Properties predicted by machine learning for real and hypothetical materials (not simulated directly)

Calculations on Cs8H14C24I3O3F9 (P-1) with ML-r2SCAN+rVV10 shifted to the HSE06 gap yield a real refractive index (589 nm) of 1.74.
Calculations on Bi2OS2(001) (P4/nmm) contacted by Al(100) (Fm-3m) with ML-r2SCAN+rVV10 with HSE06 band edges (remark: this method failed a lab check) yield a φBp of 1.32 eV.
With ML-r2SCAN, we obtain for Pd2S3 (#115) a maximum squared thickness-shear coupling factor of 1.1 %.
With ML-r2SCAN, we obtain for Sr2CuTi4Co3 (P-4m2) a TD of 313 K.